formula	space group	case	theory	remark	result
Ag2HgSiSSe3	Cm	-	ML-r2SCAN+rVV10 and r2SCAN	-	strongest IR peak position 476 1/cm
Ca3Be3Al8	Immm	-	ML-r²SCAN	-	C33 126 GPa
ScMgGaAl	Cmc21	-	ML-r²SCAN	-	L* (CIELAB colour) 81
Pt2Au5	C2/m	-	ML-r²SCAN	-	interband imaginary permittivity ε″ at 0.75 eV 34
Hf5RuRh4	P4/mmm	-	ML-r²SCAN	-	percentage of solar radiation absorbed by an opaque slab 41 %
FeCr3O8	Cm	-	ML-r2SCAN+U	-	mean phonon frequency 408 1/cm
TaWAg4	C2/m	-	ML-r²SCAN	-	rms Fermi velocity ⟨v_F²⟩^(1/2) 6.1 ×10⁵ m/s
GaAsS4	I-4	-	ML-r2SCAN+rVV10 shifted to the HSE06 gap	-	n(E ⊥ c) at 589 nm 2.5
Ca6AuN3Br2	P-3m1	-	ML-HSE	-	estimated band gap in the presence of spin-orbit coupling 1.8 eV
O8Ag4B	Fd-3m	-	ML-r²SCAN	-	highest lattice vibrational frequency 1034 1/cm
SrGaAs	Pnma	-	ML-r2SCAN+rVV10	-	lattice vibrational free energy at 200 K -5 meV/atom
ZrNiPdZn	F-43m	-	ML-r²SCAN	-	formation energy E_f calculated with spin–orbit coupling (SOC) -0.5 eV per atom
CaGa2As2	R-3m	Si on As's site	ML-HSE	further charges may be stable	(0/−1) defect level below the bottom of the conduction band 0.4 eV
ZnSc2Se4	Fd-3m	(100) slab	ML-r²SCAN	-	height of occupied surface states above the valence-band maximum (VBM) 0.19 eV
ScSi(010) [Cmcm] on top of BaTiO3(010) [Amm2]	-	-	ML-r2SCAN+rVV10 with HSE06 band edges	this method failed a lab check	p-type Schottky barrier height 3.3 eV
Sr2Mn3O8	C2/m	(100) slab, from the bulk band edges	ML-HSE	-	electron affinity (EA) -0.1 eV